Estimates for ideal, clean interfaces

ML-estimated r²SCAN+rVV10 predicts that V<sub>8</sub>N(100) (P4<sub>2</sub>/mnm)/AgLaOS(001) (P4/nmm) (remark: this method failed a lab check: work of separation) has a work of separation of 2.85 J/m².

ML-estimated r²SCAN+rVV10 predicts that CaAg(001) (Cmcm)/tantalum hemicarbide (01-11) (P-3m1) has a work of separation of 2.24 J/m².

ML-estimated r²SCAN+rVV10 predicts that PaAs(100) (Fm-3m)/hafnium(10-11) (P6<sub>3</sub>/mmc) has a work of separation of 2.74 J/m².

ML-estimated r²SCAN+rVV10 predicts that NdPt<sub>2</sub>(111) (Fd-3m)/MgAu(111) (Pm-3m) has a work of separation of 2.52 J/m².

ML-estimated r²SCAN+rVV10 predicts that tin(101) (I4<sub>1</sub>/amd)/sodium(100) (Im-3m) has a work of separation of 1.02 J/m².

ML-estimated r²SCAN+rVV10 gives R-3m KSmS2(10-14) on F-43m CuI(100) a work of separation of 0.6 J/m².

ML-estimated r²SCAN+rVV10 predicts that molybdenum dioxide (101) (P4<sub>2</sub>/mnm)/copper(100) (Fm-3m) has a work of separation of 1.88 J/m².

ML-estimated r²SCAN+rVV10 predicts that titanium hydride (101) (I4/mmm)/silver(110) (Fm-3m) has a work of separation of 1.65 J/m².